Estimated by a model fitted to DFT

Crystal, Symmetry, Case, Theory, Result
SiC, P63mc, "Fe migration by the vacancy mechanism, 4H, on Si's site, paired with a vacancy of Si, charge -1", estimated r2SCAN, activation energy for migration 3.54 eV
GeO2, -, "N_int in the -3 charge state, α-quartz", surrogate r2SCAN, diffusion barrier 1.59 eV
bixbyite Sc2O3, -, interstitial Mn with charge +2, ML-estimated HSE06, kinetic barrier to long-range diffusion 1.12 eV
zinc-blende GaP, -, vacancy-assisted Hf on Ga sites (with V_Ga) [-2], ML-estimated r2SCAN, activation energy for migration 2.21 eV
ZnS, F-43m, "Ti on the Zn site paired with a Zn vacancy in charge state 0, zinc-blende", ML-estimated r2SCAN, migration energy 1.5 eV
Ga2O3, C2/m, "As_O + V_O complex [+1], β-phase", ML-estimated r2SCAN, migration barrier 2.44 eV
GaSb, F-43m, "Ni migration by the vacancy mechanism, zinc-blende, on Ga's site, paired with a vacancy of Ga, charge -2", surrogate r2SCAN, migration barrier 1.64 eV
zinc-blende ZnTe, -, 0 state of the interstitial As atom, ML-r2SCAN, migration barrier 0.34 eV
HfO2, P21/c, "Fe(i) [0], monoclinic", estimated r2SCAN, long-range migration barrier 2.28 eV
BN, F-43m, "Ge migration by the vacancy mechanism, zinc-blende, on B's site, paired with a vacancy of B, charge -2", surrogate HSE06, diffusion barrier 3.78 eV
β-Si3N4, -, substitutional I on the N sublattice diffusing with a N vacancy with charge +1, ML-estimated r2SCAN, migration energy 5.06 eV
Ge, Fd-3m, "Cr migration by the vacancy mechanism, diamond-cubic, on Ge's site, paired with a vacancy of Ge, charge -2", ML-predicted r2SCAN, energy barrier for diffusion (excluding formation) 1.27 eV
wurtzite AlN, -, Sb(i) [+3], surrogate r2SCAN, migration enthalpy 1.98 eV
wurtzite ZnO, -, "K on Zn moving with a neighbouring V_Zn, q = -3", ML-r2SCAN, rate-limiting migration barrier 1.54 eV
zinc-blende GaAs, -, diffusing Pd interstitials [0], estimated r2SCAN, energy barrier for diffusion (excluding formation) 0.29 eV
diamond-cubic Si, -, "interstitial vanadium diffusion, 1- charge state", ML-hybrid DFT (HSE06), migration barrier 1.38 eV
Al2O3, -, "Y_int^+3, θ-phase", estimated HSE06, activation energy for migration 1.33 eV
orthorhombic NiSi, -, Ni-site K with an adjacent Ni vacancy, surrogate r2SCAN, kinetic barrier to long-range diffusion 2.69 eV
ZrSiO4, I41/amd, "Pd migration by the interstitial mechanism, zircon-type, charge +2", ML-estimated r2SCAN, long-range migration barrier 0.74 eV
CdTe, -, "Se_Te + V_Te complex in charge state -2, zinc-blende", surrogate r2SCAN, diffusion barrier 1.83 eV
TiSi2, -, "H on Ti moving with a neighbouring V_Ti, C54", estimated r2SCAN, migration enthalpy 2.53 eV
wurtzite GaN, -, Mo interstitial with charge +1, ML-estimated r2SCAN, migration barrier 1.33 eV
Ag, Fm-3m, "As_Ag-V_Ag pair, fcc", ML-r2SCAN, diffusion barrier 0.5 eV
fcc Au, -, vacancy-assisted Ag on Au sites (with V_Au), estimated r2SCAN, rate-limiting migration barrier 0.86 eV